Estimated by a model fitted to DFT

1. monoclinic HfO2, In–Mn complex (In_Hf–Mn_Hf): ML-HSE06 hybrid DFT (remark: shallow levels aren't counted) charge-state transition level (3-/4-) referenced to the VBM 5.31 eV